# Learned estimates of DFT results for real and hypothetical materials (not simulated directly)

Calculations on La2Nd intermetallic (space group I4/mmm) with ML-r2SCAN yield an unscreened intraband plasma energy of 3.8 eV.

With ML-r2SCAN, we obtain for Sr2YRh intermetallic (space group Cmcm) an unscreened intraband plasma energy of 2.2 eV.

Calculations on HoIrHf4 intermetallic (space group Pbam) with ML-r2SCAN yield an unscreened intraband plasma energy of 2.5 eV.

Calculations on IrInSn2 intermetallic (space group Cmcm) with ML-r2SCAN yield an unscreened intraband plasma energy of 3.3 eV.

With ML-r2SCAN, we obtain for V5WAl2 intermetallic (space group I4/mmm) an unscreened intraband plasma energy of 3.0 eV.

With ML-r2SCAN+rVV10, we obtain for SrNiBi2 intermetallic (space group C2/m) an unscreened intraband plasma energy of 4.1 eV.

With ML-r2SCAN, we obtain for Rh2Be intermetallic (space group Pnma) an unscreened intraband plasma energy of 3.8 eV.

Calculations on Ca2RhCr2 intermetallic (space group Immm) with ML-r2SCAN yield an unscreened intraband plasma energy of 3.0 eV.

Calculations on Ca4LaInGa11Pd4 (space group P-43n) with ML-r2SCAN yield an unscreened intraband plasma energy of 3.3 eV.

Calculations on V2CuSb3 (space group P-4m2) with ML-r2SCAN yield an unscreened intraband plasma energy of 2.2 eV.

Calculations on Ti2W intermetallic (space group C2/m) with ML-r2SCAN yield an unscreened intraband plasma energy of 3.9 eV.

Calculations on VCuRhZn intermetallic (space group C2/m) with ML-r2SCAN yield an unscreened intraband plasma energy of 3.0 eV.

Calculations on Ni4Co3Zn intermetallic (space group I4/mmm) with ML-r2SCAN yield an unscreened intraband plasma energy of 6.0 eV.

Calculations on ScMn3Zn4As4 (scandium manganese zinc arsenide) (space group Cmm2) with ML-r2SCAN yield an unscreened intraband plasma energy of 1.5 eV.

Calculations on TiSn2 intermetallic (space group Fm-3m) with ML-r2SCAN yield an unscreened intraband plasma energy of 4.0 eV.

Calculations on Se4As2N (space group I4/mmm) with ML-r2SCAN+rVV10 yield an unscreened intraband plasma energy of 4.9 eV.